# Estimates from a network trained on simulations for possibly hypothetical materials (not simulated directly)

Task: estimate the ML-r²SCAN result for Ta₃Mg deposited on a-ZrO₂ (remark: a learned potential made the glass; this method failed a lab check).
Answer: effective work function 3.59 eV

Task: estimate the ML-r²SCAN result for Ir₃V deposited on a-ZrO₂ (remark: a learned potential made the glass; this method failed a lab check).
Answer: effective work function 4.61 eV

Task: estimate the ML-r²SCAN result for Y₃Ba deposited on a-Al₂O₃ (remark: a learned potential made the glass; this method failed a lab check).
Answer: effective work function 3.28 eV

Q: What does ML-r²SCAN give for crystalline Pd₃Ru deposited on a-HfSiO₄ (remark: a learned potential made the glass; this method failed a lab check)?
A: The effective work function is 5.21 eV.

Task: estimate the ML-r²SCAN result for Hf₃Sb deposited on a-SiO₂ (remark: a learned potential made the glass; this method failed a lab check).
Answer: effective work function 4.00 eV

Task: estimate the ML-r²SCAN result for CaGa deposited on a-SiO₂ (remark: a learned potential made the glass; this method failed a lab check).
Answer: effective work function 3.00 eV

Task: estimate the ML-r²SCAN result for crystalline Ta₃YN₄ deposited on a-HfO₂ (remark: a learned potential made the glass; this method failed a lab check).
Answer: effective work function 3.72 eV

Q: What does ML-r²SCAN give for largely disordered TiTl deposited on a-HfO₂, interfacial oxygen 7 nm⁻² (remark: a learned potential made the glass; this method failed a lab check)?
A: The effective work function is 3.97 eV.

Task: estimate the ML-r²SCAN result for crystalline TiWN₂ deposited on a-HfSiO₄, interfacial oxygen 2 nm⁻² (remark: a learned potential made the glass; this method failed a lab check).
Answer: effective work function 4.63 eV

Task: estimate the ML-r²SCAN result for crystalline MoCuC₂ deposited on a-ZrO₂, interfacial oxygen 7 nm⁻² (remark: a learned potential made the glass; this method failed a lab check).
Answer: effective work function 4.48 eV

Q: What does ML-r²SCAN give for Zr₃Si deposited on a-Al₂O₃ (remark: a learned potential made the glass; this method failed a lab check)?
A: The effective work function is 3.67 eV.

Q: What does ML-r²SCAN give for crystalline MoV deposited on a-HfSiO₄ (remark: a learned potential made the glass; this method failed a lab check)?
A: The effective work function is 4.21 eV.

Task: estimate the ML-r²SCAN result for LaZn on amorphous SiO2 (remark: a learned potential made the glass; this method failed a lab check).
Answer: effective work function 3.16 eV

Q: What does ML-r²SCAN give for crystalline NiRu deposited on a-ZrO₂ (remark: a learned potential made the glass; this method failed a lab check)?
A: The effective work function is 4.53 eV.

Q: What does ML-r²SCAN give for Re3Ga on amorphous ZrO2 (remark: a learned potential made the glass; this method failed a lab check)?
A: The effective work function is 4.19 eV.

Q: What does ML-r²SCAN give for rhodium deposited on a-ZrO₂ (remark: a learned potential made the glass; this method failed a lab check)?
A: The effective work function is 4.76 eV.